A fitted model's guesses for known or invented materials (not simulated directly):

Calculations on platinum diarsenide (100) [Pa-3]/indium arsenide (111)A [F-43m] with ML-r2SCAN+rVV10 (remark: this method failed a lab check) yield a separation work of 1.4 J/m².

Calculations on SrSn(010) [Cmcm]/germanium(111) [Fd-3m] with ML-r2SCAN+rVV10 (remark: this method failed a lab check) yield a separation work of 1.3 J/m².

With ML-r2SCAN+rVV10, we obtain for Pt2B(0001) [P6_3/mmc]/Pt3Ge2(100) [Pnma] (remark: this method failed a lab check) a separation work of 3.3 J/m².

With ML-r2SCAN+rVV10, we obtain for magnesium fluoride (110) [P4_2/mnm]/yttrium disilicide (10-10) [P6/mmm], lattice match 4 (remark: this method failed a lab check) a separation work of 0.5 J/m².

With ML-r2SCAN+rVV10, we obtain for ruthenium(0001) [P6_3/mmc]/erbium oxyselenide (01-11) [P-3m1] (remark: this method failed a lab check) a separation work of 1.5 J/m².

Calculations on hafnium ditelluride (0001) [P-3m1]/tungsten disulfide (0001) [P6_3/mmc] with ML-r2SCAN+rVV10 (remark: this method failed a lab check) yield a separation work of 0.3 J/m².

Calculations on Sr3GeO(010) [Pnma]/cadmium sulfide (110) [F-43m] with ML-r2SCAN+rVV10 (remark: this method failed a lab check) yield a separation work of 1.4 J/m².

With ML-r2SCAN+rVV10, we obtain for platinum(111) [Fm-3m]/lead sulfide (111) [Fm-3m] (remark: this method failed a lab check) a separation work of 1.1 J/m².

Calculations on Ag2BaSnS4(010) [I222]/yttrium orthoaluminate (001) [Pnma] with ML-r2SCAN+rVV10 (remark: this method failed a lab check) yield a separation work of 0.9 J/m².

Calculations on P63/mmc Tl(0001) on Immm LiC(011) with ML-r2SCAN+rVV10 (remark: this method failed a lab check) yield a separation work of 0.3 J/m².

With ML-r2SCAN+rVV10, we obtain for silicon nitride (10-10) [P31c]/germanium selenide (001) [Pnma] (remark: this method failed a lab check) a separation work of 1.4 J/m².

Calculations on lithium(100) [Im-3m]/Mo5Ge3(110) [I4/mcm] with ML-r2SCAN+rVV10 (remark: this method failed a lab check) yield a separation work of 2.2 J/m².